# Properties predicted by machine learning for materials that may not exist (not simulated directly)

Ba3CaNi(110) surface (Pm-3m)
functional: ML-r²SCAN
surface energy σ: 0.4 J/m2

LaPdBiGa2 (P4/nmm), (100) surface
functional: ML-r²SCAN
surface energy σ: 0.8 J/m2

SrAuIn(210) surface (Pnma)
functional: ML-r2SCAN+rVV10
surface energy σ: 0.9 J/m2

δ-aluminum oxyhydroxide(010) surface (Pmn21)
functional: ML-r²SCAN
surface energy σ: 0.7 J/m2

In16Ga15Si2P31(100) surface (P1)
functional: ML-r²SCAN
surface energy σ: 0.8 J/m2

La2Fe3Al(10-13) surface (P63/mmc)
functional: ML-r²SCAN
surface energy σ: 1.1 J/m2

Ba8Pt3Ag3 (Pmn21), (010) surface
functional: ML-r2SCAN+rVV10
surface energy σ: 0.5 J/m2

Y6RhP2Se3 (C2/m), (20-1) surface
functional: ML-r2SCAN+rVV10
surface energy σ: 1.1 J/m2

Ni2CdTe2S(310) surface (Cmc21)
functional: ML-r2SCAN+rVV10
surface energy σ: 0.5 J/m2

potassium tantalate(110) surface (C2/m)
functional: ML-r²SCAN
surface energy σ: 0.6 J/m2

LiTaIr2(331) surface (Fm-3m)
functional: ML-r²SCAN
surface energy σ: 2.9 J/m2

Sc2V2C3(001) surface (C2/m)
functional: ML-r²SCAN
surface energy σ: 2.0 J/m2

SrPt(130) surface (Cmcm)
functional: ML-r²SCAN
surface energy σ: 0.7 J/m2

MgAl2Se4(010) surface (C2/m)
functional: ML-r²SCAN
surface energy σ: 0.4 J/m2

Li3NbS(0001) surface (R-3m)
functional: ML-r²SCAN
surface energy σ: 0.4 J/m2

La3GaCrO7(102) surface (P21)
functional: ML-r²SCAN
surface energy σ: 1.0 J/m2